# Machine-learning estimates for real and hypothetical materials (not calculations)

Formula & Space group & System & Method & Result \\
\hline
BiV7 & P4/mmm & (421) surface & ML-DFT (r2SCAN) & electron work function 3.88 eV \\
Rb7NbO6 & R3 & - & ML-DFT (r2SCAN) & mean κ_lat at 300 K with no phonon–isotope scattering (r2SCAN phonon BTE) 0.75 W/m-K \\
Y3Pt4Ga2 & Pmmn & - & ML-DFT (r2SCAN) & intraband plasma frequency 3.48 eV \\
BRu₂Si₂Sr₂ & C2/m & - & ML-DFT (r2SCAN) & intraband plasma frequency 3.04 eV \\